Estimates from a network trained on simulations for real and hypothetical materials:

formula, symmetry, theory, result
C15H11CsO, P-1, ML-r2SCAN+rVV10, valence-band hole effective mass 9.7 m_0
Ba16Ag8Sc7GaO32, I4/mmm, ML-r2SCAN+rVV10, estimated band gap 2.24 eV